| Crystal | Theory | Remark | Result |
|---|---|---|---|
| amorphous Si70Y27Al3 oxide | ML-r²SCAN | a learned potential made the glass | predicted electronic band gap taking tail states into account 4.74 eV |
| amorphous La54Si46 oxide | ML-HSE06 | a learned potential made the glass | predicted electronic band gap taking tail states into account 5.64 eV |
| amorphous La–Ge–O–N (20.7 at.% La, 19.9 at.% Ge, 36.2 at.% O and 23.1 at.% N) | ML-r²SCAN | a learned potential made the glass | predicted electronic band gap taking tail states into account 2.82 eV |
| amorphous Ge92La8 oxynitride with 24% N | ML-r²SCAN | a learned potential made the glass | predicted electronic band gap taking tail states into account 2.71 eV |
| amorphous GeSiSbTeSe (atomic ratio Ge:Si:Sb:Te:Se = 22:8:18:45:7) | ML-r2SCAN+D3 | a learned potential made the glass | predicted band gap Eg excluding band-tail states 1.08 eV |
| amorphous La–Si–O–N (26.1 at.% La, 12.9 at.% Si, 53.1 at.% O and 7.9 at.% N) | ML-r²SCAN | a learned potential made the glass | predicted electronic band gap taking tail states into account 3.45 eV |
| amorphous Si–Ta–Sc–O–N (21.7 at.% Si, 10.1 at.% Ta, 4.3 at.% Sc, 40.8 at.% O and 23 at.% N) | ML-r²SCAN | a learned potential made the glass | predicted electronic band gap taking tail states into account 2.61 eV |
| amorphous Sr48Al27Si25 oxide | ML-r²SCAN | a learned potential made the glass | predicted electronic band gap taking tail states into account 3.99 eV |
| amorphous GeAsTe (atomic ratio Ge:As:Te = 12:12:76) | ML-HSE06 | a learned potential made the glass | predicted band gap Eg excluding band-tail states 1.27 eV |
| amorphous Si80Ta20 oxynitride with 40% N | ML-HSE06 | a learned potential made the glass | predicted electronic band gap taking tail states into account 3.26 eV |
| amorphous TeSe (atomic ratio Te:Se = 43:57) | ML-r2SCAN+D3 | a learned potential made the glass | predicted band gap Eg excluding band-tail states 1.07 eV |
| amorphous Si80Mg20 oxynitride with 14% N | ML-HSE06 | a learned potential made the glass | predicted electronic band gap taking tail states into account 4.81 eV |
| amorphous Y–La–O–N (31.2 at.% Y, 11 at.% La, 46.8 at.% O and 11 at.% N) | ML-HSE06 | a learned potential made the glass | predicted electronic band gap taking tail states into account 3.39 eV |
| amorphous La–Si–Al–O–N (23.6 at.% La, 9.3 at.% Si, 7.7 at.% Al, 46.9 at.% O and 12.5 at.% N) | ML-r²SCAN | a learned potential made the glass | predicted electronic band gap taking tail states into account 3.15 eV |
| amorphous As oxynitride with 5% N | ML-HSE06 | a learned potential made the glass | predicted electronic band gap taking tail states into account 3.97 eV |
| amorphous As53Ga3Se20S24 | ML-HSE06 | a learned potential made the glass | predicted band gap Eg excluding band-tail states 2.09 eV |
| amorphous GeSiSbSe (atomic ratio Ge:Si:Sb:Se = 38:11:38:13) | ML-HSE06 | a learned potential made the glass | predicted band gap Eg excluding band-tail states 1.36 eV |
| amorphous Si–Al–Y–O (27.3 at.% Si, 4.5 at.% Al, 2.8 at.% Y and 65.5 at.% O) | ML-HSE06 | a learned potential made the glass | predicted electronic band gap taking tail states into account 6.03 eV |
| amorphous Ta–Si–Y–O–N (14.1 at.% Ta, 12 at.% Si, 9.2 at.% Y, 47.9 at.% O and 16.8 at.% N) | ML-r²SCAN | a learned potential made the glass | predicted electronic band gap taking tail states into account 2.91 eV |
| amorphous Si–Ti–La–Mg–O (29.3 at.% Si, 2 at.% Ti, 1.4 at.% La, 1.4 at.% Mg and 66 at.% O) | ML-r²SCAN | a learned potential made the glass | predicted electronic band gap taking tail states into account 3.54 eV |
| amorphous Si–Y–Sc–O–N (24 at.% Si, 11.4 at.% Y, 2.7 at.% Sc, 47.7 at.% O and 14.2 at.% N) | ML-r²SCAN | a learned potential made the glass | predicted electronic band gap taking tail states into account 3.65 eV |
| amorphous AsTeSe (atomic ratio As:Te:Se = 23:15:62) | ML-HSE06 | a learned potential made the glass | predicted band gap Eg excluding band-tail states 1.85 eV |
| amorphous SbTeSe (atomic ratio Sb:Te:Se = 14:57:29) | ML-HSE06 | a learned potential made the glass | predicted band gap Eg excluding band-tail states 1.22 eV |
| amorphous Al–Si–La–O–N (18.7 at.% Al, 17.1 at.% Si, 4.9 at.% La, 38.5 at.% O and 20.7 at.% N) | ML-HSE06 | a learned potential made the glass | predicted electronic band gap taking tail states into account 4.24 eV |
| amorphous SiAsTeS (atomic ratio Si:As:Te:S = 7:10:36:47) | ML-HSE06 | a learned potential made the glass | predicted band gap Eg excluding band-tail states 1.78 eV |
| amorphous La–Si–Ta–O–N (30.5 at.% La, 7.5 at.% Si, 1.6 at.% Ta, 52 at.% O and 8.5 at.% N) | ML-r²SCAN | a learned potential made the glass | predicted electronic band gap taking tail states into account 3.21 eV |
| amorphous Pt41Mg38Si21 oxide | ML-r²SCAN | a learned potential made the glass | predicted electronic band gap taking tail states into account 3.01 eV |
| amorphous Si–Y–Mg–O–N (18.4 at.% Si, 15.6 at.% Y, 5.1 at.% Mg, 52.4 at.% O and 8.5 at.% N) | ML-r²SCAN | a learned potential made the glass | predicted electronic band gap taking tail states into account 3.81 eV |
| amorphous Si–Ti–Y–O–N (24.1 at.% Si, 7.3 at.% Ti, 6.9 at.% Y, 39.6 at.% O and 22.3 at.% N) | ML-r²SCAN | a learned potential made the glass | predicted electronic band gap taking tail states into account 2.21 eV |
| amorphous Ge12Sb7Se49S32 | ML-r2SCAN+D3 | a learned potential made the glass | predicted band gap Eg excluding band-tail states 1.74 eV |
| amorphous GeSbSe (atomic ratio Ge:Sb:Se = 22:8:70) | ML-r2SCAN+D3 | a learned potential made the glass | predicted band gap Eg excluding band-tail states 1.72 eV |
| amorphous Si–Al–Ti–O (22.1 at.% Si, 10.2 at.% Al, 2.8 at.% Ti and 65 at.% O) | ML-HSE06 | a learned potential made the glass | predicted electronic band gap taking tail states into account 4.63 eV |